Estimated by a model fitted to DFT

Within ML-estimated HSE06, a F_O substitution next to P on the O site in hexagonal La2O3 is found to have a neutral-state association energy of 2.62 eV.
Within estimated HSE06, a complex of a B atom occupying a Si site and substitutional W on the Si sublattice in sinoite (Si2N2O) is found to have a binding energy (positive if they attract) (Fermi level at the conduction band's bottom) of -0.85 eV.
Within surrogate HSE06, the Ga_Y-In_Y pair in cubic Y2O3 is found to have a binding energy (positive if they attract) (between neutral defects) of 0.2 eV.
Se on O's site next to interstitial H in alpha-Al2O3 (R-3c) was studied in estimated HSE06, where its energy released by the reaction Se_O(0) + H_i(-1) → Se_O–H_i(-1) equals 0.22 eV.
Au on the Si site paired with Sn substituting for Si in silicon was studied in surrogate HSE06, where its equilibrium binding energy at the valence band's top equals 0.29 eV.
The first-neighbour pair formed by P occupying one O site and one Mo atom in place of a host Sc atom in cubic Sc2O3 (Ia-3) was studied in surrogate HSE06, where its complex binding energy with E_F at the conduction band's bottom equals 0.73 eV.
Oxygen in place of one nitrogen atom paired with a lithium interstitial in β-Si3N4 was studied in surrogate HSE06, where its neutral binding energy equals 2.9 eV.
Within surrogate HSE06, a complex of B occupying one Mg site and S substituting for O at nearest-neighbour separation in rock-salt MgO is found to have a binding energy at E_F = the conduction band's bottom of 1.7 eV.